Crystal  Space group  Theory  Remark  Minimal lattice thermal conductivity (k_min) [W/m-K]
Tb3Ge7Pt7Se11  Pmn21  ML-r2SCAN+rVV10  probably metallic, and in good metals electrons carry most of the heat  0.643
Mg14NiSn  P-6m2  ML-r²SCAN  probably metallic, and in good metals electrons carry most of the heat  0.84
LaNi4Ag  #216  ML-r²SCAN  probably metallic, and in good metals electrons carry most of the heat  0.87
La2Sr8In  #12  ML-r²SCAN  probably metallic, and in good metals electrons carry most of the heat  0.258
TaCo4Mg6  #121  ML-r²SCAN  probably metallic, and in good metals electrons carry most of the heat  0.91
Ta11Mn2P2Ru9  #216  ML-r²SCAN  probably metallic, and in good metals electrons carry most of the heat  0.95
YScCu2Sn2  #156  ML-r²SCAN  probably metallic, and in good metals electrons carry most of the heat  0.813
C14H7N4O12Cs  P-1  ML-r2SCAN+rVV10  -  0.701
SrFe2(SbO4)2(OH)2  #12  ML-r2SCAN+U  -  1.35
Al11CuNi2As6S12  #115  ML-r²SCAN  -  0.88
Sc4RhPt2Al  #166  ML-r²SCAN  probably metallic, and in good metals electrons carry most of the heat  0.778
Mg2Sn3VS8  #166  ML-r²SCAN  probably metallic, and in good metals electrons carry most of the heat  0.737
Hf11Si3Os2Pd6Ru9  P21/m  ML-r²SCAN  probably metallic, and in good metals electrons carry most of the heat  0.91
SeAs2O7  #4  ML-r2SCAN+U  -  0.824
Al2O2(CN2)  P-3m1  ML-r²SCAN  -  2.21
Ge16Te7SeO8  #5  ML-r²SCAN  -  0.425
Ti7Sb2C2S7  #47  ML-r²SCAN  probably metallic, and in good metals electrons carry most of the heat  0.94
Cd2GaCr3Te8  R-3m  ML-r2SCAN+rVV10  -  0.449
TlBaVO4  P212121  ML-r²SCAN  -  0.655
V6ClGe  #200  ML-r²SCAN  probably metallic, and in good metals electrons carry most of the heat  1.48
Cd5Zn4Ga  #123  ML-r²SCAN  probably metallic, and in good metals electrons carry most of the heat  0.439
CaMnO2Br  #150  ML-r2SCAN+U  -  0.824
scandium disilicide  #12  ML-r²SCAN  probably metallic, and in good metals electrons carry most of the heat  1.34
natisite-type Li2TiGeO5  -  ML-r²SCAN  -  1.71